However they are worded, all statements below give machine-learned estimates of the named method's results, not calculations or measurements. Some random noise has been added.

[ML-predicted r2SCAN] The interfacial dopant segregation energy for one H atom in an interstitial position at the TaGe2/Si(110) interface (remark: an idealized interface) is -1.7 eV.
If ML-predicted r2SCAN is used for NiAl(110) on rutile-type MgF2(110) with 1.3e15 H atoms per square centimetre where the two meet (remark: not checked against measurements), the resulting relaxed separation work (lower of the values for leaving the impurity on the film or on the substrate) is 0.2 J/m2.
ML-predicted r2SCAN+rVV10 | an overlayer of W(110) on B-ended Mo2B(001) (CuAl2 structure) with P at 8.2 atoms per nm² at the buried interface (remark: this method has passed no lab check, and failed one on pairs that react) | interfacial work of separation | 2.04 J/m2
Result for the Ti2N (relaxed from COD 1100031)/Si(001) heterointerface hosting an interstitial B atom (remark: an idealized interface), ML-predicted r2SCAN level, dopant segregation energy (positive if the dopant prefers the semiconductor interior to every interface site): -4.0 eV.
Here the pairwise binding energy for the Sc_Ge substitutional defect with an extra Au atom between lattice sites as its nearest neighbour in SiGe (F-43m) (remark: all defects neutral) is given by ML-predicted HSE06 as about 2.9 eV.
In the ML-predicted r2SCAN description of an interstitial Hf atom sitting between the BaGe (relaxed from COD 2311050) film and the Si(001) surface (remark: an idealized interface), the energy of segregation (dopant at the optimal interface site minus dopant in the semiconductor) is -1.09 eV.
Estimated segregation energy for Mg substituting for Ge at the plane of contact between TiSi (FeB type) and Ge(110) (remark: an idealized interface) (ML-predicted r2SCAN): about -1.2 eV.
Using ML-predicted HSE06, we find that the neutral-interstitial binding energy for an interstitial Sc atom held at a vacancy whose nearest neighbours include two B in Si (Fd-3m) is 4.3 eV.
Question: For an interface between TaRh3 and Si(001) containing Ge occupying one Si site (remark: an idealized interface), what is the dopant segregation energy (best interface site relative to the semiconductor interior, negative if the interface is preferred) in ML-predicted r2SCAN? Answer: -0.1 eV.
Using ML-predicted HSE06, we find that the neutral-pair binding energy for substitutional Li immediately neighbouring Ca on a host lattice site in Ge is about 2.6 eV.
